amorphous Ni79Al21 oxynitride with 48% N by ML-r2SCAN+rVV10 (remark: a learned potential made the glass) -> density (d) 5.09 g cm⁻³
SrYCuTeSe2 (space group Cmcm) by ML-r2SCAN+rVV10 (remark: without LO-TO splitting) -> maximum zone-center phonon frequency (no LO-TO splitting) 199 cm⁻¹